Mn2NiF6 (R3) was studied in ML-r²SCAN+U, where its Young's modulus equals 67 GPa. Within ML-DFT (r2SCAN), HfZr2In3 (Cmmm) is found to have a Young's modulus of 146 GPa.